Estimated by a model fitted to DFT

Q: What does estimated HSE06 give for As on Ge's site next to interstitial Cl in germanium?
A: The reaction energy gain for As_Ge(+1) + Cl_i(0) + e⁻ → As_Ge–Cl_i(0) is 0.62 eV.

Q: What does ML-predicted HSE06 give for a nearest-neighbor pair of interstitial hydrogen and a germanium atom occupying a silicon site in 3C-SiC (F-43m)?
A: The pair binding energy at total charge -1 is -0.09 eV.

Task: estimate the ML-predicted HSE06 result for the Sn_Zn-Ti_Zn pair in wurtzite ZnO (P63mc).
Answer: pair binding energy at total charge +1 0.16 eV

Q: What does ML-predicted HSE06 give for As on O's site next to interstitial Fe in β-Ga2O3?
A: The binding energy (attraction positive) for As_O(+1) + Fe_i(+1) → As_O–Fe_i(+2) is 0.26 eV.

Q: What does ML-HSE06 give for W at a site normally held by Ga and substitutional O on the N site side by side in wurtzite GaN (P63mc)?
A: The binding energy of the +1 complex is 0.37 eV.

Task: estimate the ML-HSE06 result for the S_N-V_Si complex in sinoite (Si2N2O).
Answer: fixed-charge binding energy (q = +1) 3.03 eV

Task: estimate the ML-HSE06 result for Fe on Si's site next to S on O's site in α-quartz SiO2 (P3221).
Answer: defect-pair binding energy for Fe_Si(+1) + S_O(+1) → Fe_Si–S_O(+2) 2.36 eV

Task: estimate the estimated HSE06 result for a single Ni atom replacing Hf adjacent to Al at a site normally held by Hf in monoclinic HfO2.
Answer: binding energy for Al_Hf(-1) + Ni_Hf(0) → Al_Hf–Ni_Hf(-1) 0.58 eV